Surrogate-model predictions

{"compound": "cubic BAs", "space_group": "F-43m", "system": "nearest-neighbor pair of zinc at a boron site and calcium substituting for boron", "method": "surrogate HSE06", "remark": "shallow levels aren't counted", "thermodynamic +2/+1 level above the valence band [eV]": 0.01}
{"compound": "α-quartz SiO2", "space_group": "P3221", "system": "B replacing a Si atom next to a Cu interstitial", "method": "ML-HSE06", "remark": "shallow levels aren't counted", "+1/0 ionization level above the VBM [eV]": 2.74}
{"compound": "wurtzite GaN", "space_group": "P63mc", "system": "N interstitial directly beside the Be interstitial", "method": "estimated HSE06", "remark": "shallow levels aren't counted", "energy of the +3/+2 transition below the conduction band bottom [eV]": 3.06}
{"compound": "cubic Y2O3", "space_group": "Ia-3", "system": "Na on Y's site next to Nb on Y's site", "method": "surrogate HSE06", "remark": "shallow levels aren't counted", "transition level above valence band (+1/0) [eV]": 0.59}
{"compound": "bixbyite In2O3", "system": "Be on In's site next to F on O's site", "method": "estimated HSE06", "binding energy of the pair in charge state 0 [eV]": 0.9}
{"compound": "monoclinic HfO2", "space_group": "P21/c", "system": "Ag_Hf-In_Hf complex", "method": "surrogate HSE06", "remark": "shallow levels aren't counted", "thermodynamic -1/-2 level above the valence band [eV]": 1.27}
{"compound": "h-BN", "system": "one Fe atom in place of a host B atom directly beside interstitial H", "method": "ML-estimated HSE06", "complex binding energy, Fe_B(-1) + H_i(+1) → Fe_B–H_i(0) [eV]": 3.06}
{"compound": "monoclinic ZrO2", "system": "extra, interstitial copper atom beside an arsenic atom occupying a zirconium site", "method": "ML-predicted HSE06", "energy lowering upon pairing, As_Zr(+1) + Cu_i(+2) → As_Zr–Cu_i(+3) [eV]": 0.17}
{"compound": "CuAu-I ordered InGaAs2", "system": "Hf at a Ga site paired with S replacing an As atom, an ordered alloy", "method": "surrogate HSE06", "energy gain upon Hf_Ga(+1) + S_As(+1) + 2 e⁻ → Hf_Ga–S_As(0) [eV]": -0.02}
{"compound": "InGaZnO4", "space_group": "P2/m", "system": "complex of Ge on the In sublattice and substitutional Ag on the In site at nearest-neighbour separation, an ordered alloy", "method": "surrogate HSE06", "charge-neutral pair binding energy [eV]": 2.78}
{"compound": "silicon", "system": "0 state of N interstitial", "method": "surrogate HSE06", "migration energy [eV]": 1.22}
{"compound": "C54 TiSi2", "system": "Re_Ti + V_Ti complex", "method": "ML-r2SCAN", "kinetic barrier to long-range diffusion [eV]": 4.75}
{"compound": "wurtzite AlN", "system": "nearest-neighbor pair of a Li_i interstitial and C at a N site", "method": "ML-predicted HSE06", "charge-neutral pair binding energy [eV]": 4.9}
{"compound": "bulk 2H-WS2", "system": "F_S-Mg_W pair", "method": "ML-HSE06", "remark": "shallow levels aren't counted", "position of the -1/-2 level above the VBM [eV]": 0.84}
{"compound": "3C-SiC", "space_group": "F-43m", "system": "C on Si's site next to interstitial Cu", "method": "surrogate HSE06", "binding energy of the pair in charge state +1 [eV]": 0.77}
{"compound": "ZB InP", "system": "As_P substitution next to Fe in place of one In atom", "method": "ML-predicted HSE06", "binding energy evaluated at the conduction band's bottom [eV]": 0.17}
{"compound": "β-Si3N4", "system": "Si vacancy in the first coordination shell of Ta on the Si sublattice", "method": "estimated HSE06", "remark": "shallow levels aren't counted", "ε(-2/-3) above the valence band maximum [eV]": 2.72}
{"compound": "ZnTe", "space_group": "F-43m", "system": "interstitial Mn diffusion, zinc-blende, charge 0", "method": "estimated HSE06", "energy barrier for diffusion (excluding formation) [eV]": 0.34}
{"compound": "rhombohedral LaAlO3", "system": "As on La's site next to a vacancy of Al", "method": "ML-estimated HSE06", "remark": "shallow levels aren't counted", "ε(+3/+2) − E_V [eV]": 0.32}
{"compound": "ZnSe", "system": "C_int carrying total charge +2, zinc-blende", "method": "ML-predicted HSE06", "migration barrier [eV]": 0.99}
{"compound": "Hf0.5Zr0.5O2 in hafnia's polar orthorhombic form, with Hf and Zr in alternate (001) planes", "system": "Ga on O's site next to Sc on Hf's site", "method": "ML-predicted HSE06", "complex binding energy, Ga_O(+5) + Sc_Hf(-1) → Ga_O–Sc_Hf(+4) [eV]": 1.56}
{"compound": "monoclinic Ga2O3", "system": "Ca at a Ga site next to a W_Ga substitution", "method": "ML-HSE06", "remark": "shallow levels aren't counted", "transition level below conduction band (+2/+1) [eV]": 1.97}
{"compound": "germanium", "system": "Si on Ge's site next to interstitial Fe", "method": "ML-HSE06", "binding energy when E_F lies at mid-gap [eV]": 0.07}
{"compound": "zinc-blende GaP", "space_group": "F-43m", "system": "one Y atom in place of a host Ga atom paired with the Se_P substitutional defect at nearest-neighbour distance", "method": "ML-predicted HSE06", "binding energy of the complex formed via Se_P(+1) + Y_Ga(0) → Se_P–Y_Ga(+1) [eV]": 0.13}
{"compound": "MgO", "space_group": "Fm-3m", "system": "Al_Mg substitution paired with a Be atom at an interstitial site", "method": "ML-estimated HSE06", "remark": "shallow levels aren't counted", "ε(+1/0) measured down from the conduction band edge [eV]": 0.01}
{"compound": "wurtzite BeO", "space_group": "P63mc", "system": "Be vacancy beside Ag replacing a Be atom", "method": "surrogate HSE06", "charge-conserving binding energy for Ag_Be(+1) + v_Be(+1) → Ag_Be–v_Be(+2) [eV]": 0.87}
{"compound": "YF3", "space_group": "Pnma", "system": "B migration by the interstitial mechanism, orthorhombic, charge +3", "method": "estimated r2SCAN", "hopping barrier for long-range diffusion [eV]": 1.23}
{"compound": "rutile GeO2", "system": "Hf at a Ge site paired with an extra, interstitial Na atom", "method": "ML-estimated HSE06", "binding energy with pair and constituents neutral [eV]": 0.11}
{"compound": "fcc Rh", "system": "Pd_Rh–V_Rh pair", "method": "ML-r2SCAN", "rate-limiting migration barrier [eV]": 1.85}
{"compound": "wurtzite ZnO", "space_group": "P63mc", "system": "Ge on Zn's site next to interstitial Na", "method": "surrogate HSE06", "charge-conserving binding energy for Ge_Zn(+2) + Na_i(+1) → Ge_Zn–Na_i(+3) [eV]": -0.97}
{"compound": "CoSi2", "space_group": "Fm-3m", "system": "Bi on the Co site paired with a Co vacancy, fluorite-type", "method": "estimated r2SCAN", "migration barrier [eV]": 3.09}
{"compound": "zinc-blende SiGe", "space_group": "F-43m", "system": "Sc on Ge's site next to interstitial F, an ordered alloy", "method": "ML-predicted HSE06", "remark": "shallow levels aren't counted", "ε(0/-2) referenced to the valence band edge [eV]": 0.81}